Machine-learning estimates, not calculations

According to surrogate r²SCAN+rVV10, Pnma ThSe2(101) on Fm-3m Cs2TeCl6(110) has an interfacial work of separation of 0.3 J m⁻². At the surrogate r²SCAN+rVV10 level, a CsCl-type NdCd(110)/β-Ta2N(10-10) stack shows an interfacial work of separation of 3 J m⁻². At the surrogate r²SCAN+rVV10 level, the Pb-terminated PbTiO3(100)/Ti(0001) interface (remark: this method failed a lab check: a work of adhesion's change between two substrates) shows an interfacial work of separation of 2 J m⁻². At the surrogate r²SCAN+rVV10 level, a tetragonal Co2B(101)/orthorhombic FeAl6(001) stack shows an interfacial work of separation of 4.2 J m⁻². At the surrogate r²SCAN+rVV10 level, an orthorhombic Ca2Ge(100)/cubic SrTe(100) stack shows an interfacial work of separation of 0.7 J m⁻². At the surrogate r²SCAN+rVV10 level, an AuCu3-type TmIn3(100)/fcc Al(100) stack shows an interfacial work of separation of 1.8 J m⁻². At the surrogate r²SCAN+rVV10 level, a hexagonal NiSb(10-10)/orthorhombic Ca2Ge(011) stack (remark: this method failed a lab check: work of separation) shows an interfacial work of separation of 1.6 J m⁻². At the surrogate r²SCAN+rVV10 level, the Sn-terminated Zr2SnC(0001)/Ir(001) interface (remark: this method has passed no lab check, and failed one on pairs that react) shows an interfacial work of separation of 4.3 J m⁻². At the surrogate r²SCAN+rVV10 level, Pm-3m ThTe(110) on P63/mmc AuSn(0001) shows an interfacial work of separation of 2 J m⁻². At the surrogate r²SCAN+rVV10 level, Pb(001) on SrF2(111) (fluorite structure) (remark: this method failed a lab check: a work of adhesion's change between two substrates) shows an interfacial work of separation of 0.3 J m⁻². According to surrogate r²SCAN+rVV10, a tetragonal Ca4Sb2O(001)/rock-salt MgO(100) stack has an interfacial work of separation of 0.5 J m⁻². According to surrogate r²SCAN+rVV10, P63/mmc Ti3AlC2(0001) on Pm-3m ScPd3(100) has an interfacial work of separation of 4.5 J m⁻². According to surrogate r²SCAN+rVV10, P63/mmc Ru(0001) on R-3m Ca2PI(0001) (remark: this method failed a lab check: work of separation) has an interfacial work of separation of 0.8 J m⁻². At the surrogate r²SCAN+rVV10 level, an orthorhombic SrSn(001)/orthorhombic ScSi(001) stack shows an interfacial work of separation of 1 J m⁻². According to surrogate r²SCAN+rVV10, a hexagonal Zr5Ge3(10-10)/rhombohedral GaF3(10-14) stack (remark: this method failed a lab check: work of separation) has an interfacial work of separation of 2.8 J m⁻². According to surrogate r²SCAN+rVV10, an α-Mg3Sb2(0001)/tetragonal BiOCl(001) stack has an interfacial work of separation of 0.5 J m⁻².